ML-r²SCAN+rVV10 with HSE06 band edges gives N at the Se position (NSe) in Cu2KNbSe4 (space group Ama2, No. 40) (remark: further charges may be stable) a transition level ε(0/−1) measured from the VBM of 0.68 eV.
ML-r²SCAN with HSE06 band edges gives Al at the Si position (AlSi) in Heusler Fe2SiTi (remark: further charges may be stable) a transition level ε(0/−1) measured from the VBM of 0.03 eV.
ML-HSE06 gives interstitial N in YAl3N4 (space group Cm) (remark: further charges may be stable) a transition level ε(0/−1) measured from the VBM of 2.06 eV.
ML-HSE06 predicts that a Ge monovacancy (VGe) in CaGeN2 (space group Pna2_1, No. 33) (remark: further charges may be stable) has a transition level ε(0/−1) measured from the VBM of 2.41 eV.
ML-HSE06 gives a S-on-As antisite defect (SAs) in AsHfRbS (space group R3m, No. 160) (remark: further charges may be stable) a transition level ε(0/−1) measured from the VBM of 1.38 eV.
ML-HSE06 predicts that Ho at the Pd position in PdAl2O4F2 (space group Pnma) (remark: further charges may be stable; 4f levels left out) has a transition level ε(0/−1) measured from the VBM of 0.69 eV.
ML-r²SCAN with HSE06 band edges predicts that Al at the Mg position (AlMg) in 1:2 ordered perovskite barium magnesium niobium oxide (remark: further charges may be stable) has a transition level ε(0/−1) measured from the VBM of 4.25 eV.
ML-HSE06 gives vanadium at the Co position in CoSe4Zn3 (space group Pmc2_1, No. 26) (remark: further charges may be stable) a transition level ε(0/−1) measured from the VBM of 2.46 eV.
ML-r²SCAN with HSE06 band edges predicts that Ge at the Sn position (GeSn) in BiO6SbSn (space group P-31c, No. 163) (remark: further charges may be stable) has a transition level ε(0/−1) measured from the VBM of 3.23 eV.
ML-HSE06 predicts that Pm at the Ba position (Pm_Ba) in barium orthovanadate (Ba3V2O8) (space group R-3m, No. 166) (remark: further charges may be stable; 4f levels left out) has a transition level ε(0/−1) measured from the VBM of 5.16 eV.
ML-r²SCAN with HSE06 band edges gives Li on Ca's site in CaZn3O4 (space group Cm) (remark: further charges may be stable) a transition level ε(0/−1) measured from the VBM of 1.27 eV.
ML-DD-RSH-CAM predicts that Li at the Zn position (LiZn) in zinc tin trioxide (ZnSnO3) (space group R-3, No. 148) (remark: further charges may be stable) has a transition level ε(0/−1) measured from the VBM of 1.74 eV.
ML-HSE06 predicts that K at the Ba position (KBa) in Ba3Mo2O7 (space group I4/mmm, No. 139) (remark: further charges may be stable) has a transition level ε(0/−1) measured from the VBM of 0.30 eV.
ML-r²SCAN with HSE06 band edges predicts that Mg at the Sc position (MgSc) in N3ScW (space group P2_1/m, No. 11) (remark: further charges may be stable) has a transition level ε(0/−1) measured from the VBM of 0.29 eV.
ML-DD-RSH-CAM gives Li at the Ca position (LiCa) in CaMg4O5 (space group R-3m, No. 166) (remark: further charges may be stable) a transition level ε(0/−1) measured from the VBM of 1.77 eV.
ML-HSE06 predicts that a Zn monovacancy (VZn) in ordered Mg0.5Zn0.5S (space group Cm, No. 8) (remark: further charges may be stable) has a transition level ε(0/−1) measured from the VBM of 1.27 eV.
ML-r²SCAN with HSE06 band edges gives Co at the Mg position (CoMg) in Cu2MgSSe3Si (space group Cm, No. 8) (remark: further charges may be stable) a transition level ε(0/−1) measured from the VBM of 1.59 eV.
ML-r²SCAN with HSE06 band edges gives Co at the Ca position (CoCa) in C2CaGe3N6S2 (space group P-1, No. 2) (remark: further charges may be stable) a transition level ε(0/−1) measured from the VBM of 2.62 eV.
ML-HSE06 gives Ti on V's site in VO(PO4) (space group P4/n) (remark: further charges may be stable) a transition level ε(0/−1) measured from the VBM of 0.83 eV.
ML-r²SCAN with HSE06 band edges predicts that the Ga interstitial (Ga_i) in aluminum orthoarsenate (AlAsO4) (space group P3_121, No. 152) (remark: further charges may be stable) has a transition level ε(0/−1) measured from the VBM of 5.05 eV.
ML-HSE06 gives a S-on-In antisite defect (SIn) in Bi2In4S9 (space group P-3c1, No. 165) (remark: further charges may be stable) a transition level ε(0/−1) measured from the VBM of 0.84 eV.
ML-r²SCAN with HSE06 band edges predicts that an I monovacancy (VI) in Pb4(CO3)I6·H2O (space group P2_1/m, No. 11) (remark: further charges may be stable) has a transition level ε(0/−1) measured from the VBM of 2.62 eV.
ML-r²SCAN with HSE06 band edges gives La on W's site in CuInW2O8 (space group C2/c) (remark: further charges may be stable) a transition level ε(0/−1) measured from the VBM of 0.21 eV.
ML-DD-RSH-CAM predicts that Pd at the As position (PdAs) in AsBaFZn (space group P4/nmm, No. 129) (remark: further charges may be stable) has a transition level ε(0/−1) measured from the VBM of 1.06 eV.